the interface between CoAl and GaN(000-1) was studied in ML-r2SCAN meta-GGA, where its interfacial energy per unit area (γ_int) equals 1.11 J/m2. Within ML-HSE06 with spin–orbit coupling, the junction between GaAsSb (Sb content 87.5%) and InGaSb (In content 31.25%) grown on GaSb(001) (remark: this method failed a lab check) is found to have a ΔEc (second layer relative to the first layer) of 0.05 eV. A dilute Cr solute in Hf (P63/mmc) was studied in ML-r2SCAN meta-GGA, where its solution energy relative to the elemental solute equals 0.82 eV. La on Hf's site in Hf2N2S (Immm) was studied in ML-r²SCAN with HSE06 band edges (remark: further charges may be stable), where its acceptor ionization energy (0/-1) equals 0.10 eV. AlCe6N4 (No. 194) was studied in ML-r2SCAN meta-GGA, where its formation enthalpy equals -1.27 eV per atom. The (010) facet of InN2Zr4 (No. 63) was studied in ML-r2SCAN meta-GGA, where its workfunction equals 3.76 eV. Within ML-r²SCAN+rVV10, amorphous Zn71Sc20Pb9 oxide (remark: a learned potential made the glass) is found to have a tensile modulus of 83 GPa. Ca2MoO4 (No. 227) was studied in ML-r2SCAN meta-GGA, where its effective mass of electrons equals 3.5 mₑ. The (11-1) facet of AmO6OsSr2 (No. 12) was studied in ML-r2SCAN meta-GGA, where its ionization potential equals 2.87 eV. Within ML-r2SCAN meta-GGA, O6Ra5Y (No. 12) is found to have a bulk modulus B0 of 74 GPa. Within ML-r2SCAN meta-GGA, F4STi2 (No. 129) is found to have a formation enthalpy of -3.14 eV per atom. The (30-1) facet of LaRb2S4Y (No. 10) was studied in ML-r²SCAN+rVV10, where its surface energy σ equals 0.51 J/m2. amorphous Si89C5N6 at 2.272 g/cm³ was studied in ML-r²SCAN+rVV10 (remark: a learned potential made the glass), where its energy of formation from the elements equals 0.19 eV per atom. The (010) surface of Sr2ScGaTe5 (Cmc21) (from the bulk band edges) was studied in ML-HSE06 hybrid DFT, where its ionization potential equals 5.82 eV. Li2Mg4O5 (No. 82) was studied in ML-HSE06 hybrid DFT, where its predicted energy gap equals 5.51 eV. trigonal MgBr2(0001) covered by rhombohedral BiFeO3(11-20) was studied in ML-r²SCAN+rVV10 (remark: this method failed a lab check), where its interfacial work of separation equals 0.23 J/m2. Within ML-r2SCAN meta-GGA, B4Mg2Nb (No. 63) is found to have a shear elastic modulus of 122 GPa. Within ML-r2SCAN meta-GGA, Fe0.69P0.19Mo0.12 glass (remark: a learned potential made the glass) is found to have an energy of formation from the elements of -0.06 eV per atom. Within ML-r²SCAN+rVV10, the (312) facet of BeSTe2Zn2 (No. 44) is found to have a surface energy σ of 0.50 J/m2. Al3Ge2Mg3Zn (No. 189) was studied in ML-r2SCAN meta-GGA, where its shear elastic modulus equals 32.7 GPa. Within ML-HSE06 hybrid DFT, a C atom occupying an O lattice site (C_{O}) in Ba2Be2O6Ti (No. 166) (remark: further charges may be stable) is found to have a (+1/0) defect level above the top of the valence band of 2.45 eV. amorphous GaTbO3 on GaAs was studied in ML-r²SCAN with hybrid band edges (remark: a learned potential made the glass; this method failed a lab check; 4f levels left out), where its conduction-band offset ΔEc (barrier for electrons) equals 1.08 eV. Within ML-r2SCAN meta-GGA, GaNbO16W3Zn4 (No. 113) is found to have an effective mass of electrons of 2.8 mₑ. Within ML-r2SCAN meta-GGA, the (101) facet of AsCdO6Ta (No. 113) is found to have an ionization potential of 7.25 eV. Al4N19TaTi11 (No. 1) was studied in ML-HSE06 hybrid DFT, where its predicted energy gap equals 0.17 eV. Within ML-r2SCAN meta-GGA, Ag2BaIr3La12 (No. 191) is found to have an ωp of 1.91 eV. W(110) on K-ended KMgF3(001) (cubic perovskite structure) was studied in ML-r²SCAN+rVV10 with HSE06 band edges, where its n-SBH equals 5.56 eV. Scandium dissolved at low concentration in Sb (No. 166) was studied in ML-r²SCAN+rVV10, where its solution energy relative to the elemental solute equals -0.68 eV. Within ML-r2SCAN meta-GGA, Ba3La deposited on a-HfO2 (remark: a learned potential made the glass; this method failed a lab check) is found to have an effective work function (EWF) of 3.25 eV. Within ML-r²SCAN with HSE06 band edges, a N atom occupying a S lattice site (N_{S}) in Ag2HgS4Si (No. 31) (optimal growth conditions for forming the defect) (remark: further charges may be stable) is found to have a formation energy (EF = Eg/2) of 2.84 eV. amorphous Ga24Sb6Se70 was studied in an ML model of a learned potential, where its density ρ equals 4.64 g cm⁻³. A neutral N vacancy in Sc2GaN3 (Cmc21) (N-rich) was studied in ML-r2SCAN meta-GGA, where its formation enthalpy equals 3.32 eV.